# Neural-network predictions (not calculations)

crystal  symmetry  functional  m_h* [mₑ]
UTe15O48  R-3  ML-r²SCAN  7.3
In₃Te₃I  Pnma  ML-r2SCAN+rVV10  1.00